Estimates for ideal, clean interfaces

CuAu (001) [P4/mmm] on a Rb₂Se₃ (010) [Cmc2₁] substrate / ML-predicted r2SCAN+rVV10 (remark: this method failed a lab check: work of separation) / work of separation W_sep 1.3 J/m2
Ni₃Ge (100) [Pm3̄m] on a GaAs (100) [F4̄3m] substrate / ML-predicted r2SCAN+rVV10 (remark: this method failed a lab check: work of separation) / work of separation W_sep 3.6 J/m2
Co (101̄0) [P6₃/mmc] on a Nb₂GaC (0001) [P6₃/mmc] substrate / ML-predicted r2SCAN+rVV10 / work of separation W_sep 4.8 J/m2
TbZn (100) [Pm3̄m] on an AlInN₂ (100) [Pmc2₁] [wurtzite (11-20)] substrate / ML-predicted r2SCAN+rVV10 (remark: this method failed a lab check: work of separation) / work of separation W_sep 3.1 J/m2
R-3m CaCN2(01-12) on Fm-3m SrO(100) / ML-predicted r2SCAN+rVV10 / work of separation W_sep 0.8 J/m2
Ir₂Si (010) [Pnma] on a LiB₃O₅ (100) [Pna2₁] substrate / ML-predicted r2SCAN+rVV10 (remark: this method failed a lab check: work of separation) / work of separation W_sep 0.7 J/m2
MgF₂ (110) [P4₂/mnm] on an AgGaSe₂ (101) [I4̄2d] substrate / ML-predicted r2SCAN+rVV10 / work of separation W_sep 0.5 J/m2
Fm-3m Au(110) on C2/c YNbO4(010) / ML-predicted r2SCAN+rVV10 (remark: this method failed a lab check: work of separation) / work of separation W_sep 0.6 J/m2
Fm-3m VN(100) on Cmcm HfGe2(010) / ML-predicted r2SCAN+rVV10 / work of separation W_sep 2.2 J/m2
Ba₂PCl (101̄4) [R3̄m] on an Ag₂SiS₃ (001) [P2₁/c] substrate / ML-predicted r2SCAN+rVV10 / work of separation W_sep 1 J/m2
Ta₆S (101̄) [C2/c] on a CdS (110) [F4̄3m] substrate / ML-predicted r2SCAN+rVV10 (remark: this method failed a lab check: work of separation) / work of separation W_sep 1.8 J/m2
R-3c FeBO3(10-14) on Cmcm Al2TiO5(010) / ML-predicted r2SCAN+rVV10 / work of separation W_sep 0.8 J/m2
Fm-3m NaH(100) on P-31m Li2ZrF6(10-10) / ML-predicted r2SCAN+rVV10 / work of separation W_sep 0.4 J/m2
Bi(0001) on TiAl-ended Ti3AlC(001) (antiperovskite structure) / ML-predicted r2SCAN+rVV10 (remark: this method has passed no lab check, and failed one on pairs that react) / work of separation W_sep 1.2 J/m2
P63/mmc Tb(10-10) on P-6m2 WC(10-10) / ML-predicted r2SCAN+rVV10 / work of separation W_sep 4.3 J/m2
Mg (0001)–ζ-Fe2N-structured Mo₂C (110) interface / ML-predicted r2SCAN+rVV10 (remark: this method has passed no lab check, and failed one on pairs that react) / work of separation W_sep 2.9 J/m2